Machine-learning estimates, not calculations

Within ML-HSE06, the nearest-neighbour pair of a single Si atom replacing O and Zr occupying one Hf site in monoclinic HfO2 is found to have a binding energy (positive if they attract) (Si_O(0) + Zr_Hf(0) → Si_O–Zr_Hf(0)) of 0.16 eV.

A complex of Se at an O site and Sn in place of one Si atom in α-quartz SiO2 was studied in estimated HSE06, where its pair binding energy (Se_O(+1) + Sn_Si(0) → Se_O–Sn_Si(+1)) equals 0.69 eV.

Within ML-estimated HSE06, Sc on Ga's site next to Zr on Ga's site in wurtzite GaN in P63mc is found to have a complex binding energy for total charge +1 of 0.09 eV.

Within estimated HSE06, a complex of Cu substituting for Zr and Mg at a Zr site in Hf0.5Zr0.5O2 in hafnia's polar orthorhombic form, with Hf and Zr in alternate (001) planes (remark: shallow levels aren't counted) is found to have a position of the -1/-2 level above the VBM of 1.54 eV.

F at a site normally held by S immediately neighbouring Li at a site normally held by Zn in zinc-blende ZnS in F-43m was studied in estimated HSE06, where its binding energy (positive if they attract) (F_S(-1) + Li_Zn(-1) → F_S–Li_Zn(-2)) equals 0.19 eV.

Ga(i) in the +3 charge state in ZnTe in F-43m (zinc-blende) was studied in estimated r2SCAN, where its migration enthalpy equals 1.02 eV.

A nearest-neighbor pair of a Cl_Si substitution and B on the Si site in 4H-SiC in P63mc was studied in surrogate HSE06, where its binding energy in the neutral charge state equals 2.73 eV.

Within ML-r2SCAN, diffusing Pd interstitials carrying total charge 0 in rhombohedral LiTaO3 is found to have an energy barrier for diffusion (excluding formation) of 0.64 eV.

Within estimated HSE06, Re on the Sc site paired with interstitial Na in cubic Sc2O3 in Ia-3 (remark: shallow levels aren't counted) is found to have a position of the +1/0 level above the VBM of 4.7 eV.

Vanadium migration by the interstitial mechanism in AlN in P63mc (wurtzite, charge +1) was studied in ML-r2SCAN meta-GGA, where its migration barrier equals 2.41 eV.

Within ML-predicted HSE06, the Sc_Zr-V_Zr pair in monoclinic ZrO2 in P21/c (remark: shallow levels aren't counted) is found to have a ε(-3/-5) above the valence band maximum of 2.26 eV.

Within ML-HSE06, the first-neighbour pair formed by Ga on the O sublattice and Sb on the Sn sublattice in rutile SnO2 is found to have a binding energy for all-neutral constituents of 1.41 eV.